# Values estimated by a neural network

When Ga_N in Ba3Ca2Si2N6 (space group C2/c) is calculated with ML-DD-RSH-CAM (remark: further charges may be stable), the transition level above valence band (0/-1) is 2.08 eV.